At the ML model of the study of adsorption in HSE06 (starting from r²SCAN's structures) level, the (10-1) surface of IrPt5Zn6 in P2/m shows a F adsorption energy (HSE06) of -0.10 eV. According to an ML model of the study of adsorption in HSE06 (starting from r²SCAN's structures), Sc5Rh2(1 0 -1) surface in C2/c has a S adsorption energy (HSE06) of -3.66 eV. At the ML-DFT-r2SCAN level, Sc2W7(1 0 2) surface in I4/mmm shows a r²SCAN ΔE_ads(H) of -1.19 eV. At the ML-RPBE level, Sr2AuGa2(0 0 1) surface in C2/m shows a CO adsorption energy (RPBE) of -0.67 eV.